Properties predicted by machine learning

At the ML-r2SCAN+rVV10 level, Ir(001) on WSi2(110) (molybdenum disilicide structure) (remark: this method failed a lab check) shows a reversible work per unit area to separate the interface into two free surfaces of 5.60 J/m^2.

According to ML-r2SCAN+rVV10, TiN (001) on CoSi (001) (remark: this method failed a lab check) has a reversible work per unit area to separate the interface into two free surfaces of 2.02 J/m^2.

According to ML-r2SCAN+rVV10, Fe (110) on LiF (110) (remark: this method failed a lab check) has a reversible work per unit area to separate the interface into two free surfaces of 0.72 J/m^2.

According to ML-r2SCAN+rVV10, Sn (100) on ThO$_2$ (110) (remark: this method failed a lab check) has a reversible work per unit area to separate the interface into two free surfaces of 0.83 J/m^2.

At the ML-r2SCAN+rVV10 level, Ag (001) on VSi$_2$ (0001) (remark: this method failed a lab check) shows a reversible work per unit area to separate the interface into two free surfaces of 2.10 J/m^2.

At the ML-r2SCAN+rVV10 level, Ru (0001) on N-terminated Ta$_2$N ($\bar{1}$2$\bar{1}$1) (remark: this method failed a lab check) shows a reversible work per unit area to separate the interface into two free surfaces of 4.18 J/m^2.

At the ML-r2SCAN+rVV10 level, Pd(111) on Ti2N(110) (anti-rutile structure) (remark: this method failed a lab check) shows a reversible work per unit area to separate the interface into two free surfaces of 4.38 J/m^2.

According to ML-r2SCAN+rVV10, Hf (0001) on RuB$_2$ (110) (remark: this method failed a lab check) has a reversible work per unit area to separate the interface into two free surfaces of 5.01 J/m^2.

According to ML-r2SCAN+rVV10, CuZn (110) on Al-terminated Ta$_2$AlC (0001) (remark: this method failed a lab check) has a reversible work per unit area to separate the interface into two free surfaces of 3.06 J/m^2.

According to ML-r2SCAN+rVV10, Pt(111) on Bi2O3(−101) (bismite structure) (remark: this method failed a lab check) has a reversible work per unit area to separate the interface into two free surfaces of 1.10 J/m^2.

At the ML-r2SCAN+rVV10 level, Li (110) on TiN (001) (remark: this method failed a lab check) shows a reversible work per unit area to separate the interface into two free surfaces of 1.47 J/m^2.

At the ML-r2SCAN+rVV10 level, W (110) on Y$_2$O$_3$ (110) (remark: this method failed a lab check) shows a reversible work per unit area to separate the interface into two free surfaces of 1.60 J/m^2.

According to ML-r2SCAN+rVV10, Cu$_3$Au (111) on BeO (10$\bar{1}$0) (remark: this method failed a lab check) has a reversible work per unit area to separate the interface into two free surfaces of 0.65 J/m^2.

According to ML-r2SCAN+rVV10, Tl(0001) on KMgF3(110) (cubic perovskite structure) (remark: this method failed a lab check) has a reversible work per unit area to separate the interface into two free surfaces of 0.32 J/m^2.

At the ML-r2SCAN+rVV10 level, W (110) on LaAlO$_3$ (10$\bar{1}$4) (remark: this method failed a lab check) shows a reversible work per unit area to separate the interface into two free surfaces of 1.86 J/m^2.

At the ML-r2SCAN+rVV10 level, Sb(0001) on Mg-ended KMgF3(001) (cubic perovskite structure) (remark: this method failed a lab check) shows a reversible work per unit area to separate the interface into two free surfaces of 0.24 J/m^2.

According to ML-r2SCAN+rVV10, Ni (001) on MgO (110) (remark: this method failed a lab check) has a reversible work per unit area to separate the interface into two free surfaces of 2.26 J/m^2.

According to ML-r2SCAN+rVV10, TiAl (101) on B-terminated ZrB$_2$ (0001) (remark: this method failed a lab check) has a reversible work per unit area to separate the interface into two free surfaces of 5.51 J/m^2.

According to ML-r2SCAN+rVV10, CuAu(101) on Ca-ended CaZrO3(010) (orthorhombic perovskite structure) (remark: this method failed a lab check) has a reversible work per unit area to separate the interface into two free surfaces of 0.98 J/m^2.

At the ML-r2SCAN+rVV10 level, Bi (0001) on NaF (110) (remark: this method failed a lab check) shows a reversible work per unit area to separate the interface into two free surfaces of 0.24 J/m^2.

At the ML-r2SCAN+rVV10 level, W (110) on ZrSi$_2$ (001) (remark: this method failed a lab check) shows a reversible work per unit area to separate the interface into two free surfaces of 4.25 J/m^2.

At the ML-r2SCAN+rVV10 level, Pt (001) on Ta-terminated tungsten carbide-structured TaN (0001) (remark: this method failed a lab check) shows a reversible work per unit area to separate the interface into two free surfaces of 6.49 J/m^2.

According to ML-r2SCAN+rVV10, Ba (110) on Mo$_2$N (101) (remark: this method failed a lab check) has a reversible work per unit area to separate the interface into two free surfaces of 1.98 J/m^2.

According to ML-r2SCAN+rVV10, In (101) on BaO-terminated BaTiO$_3$ (001) (remark: this method failed a lab check) has a reversible work per unit area to separate the interface into two free surfaces of 0.57 J/m^2.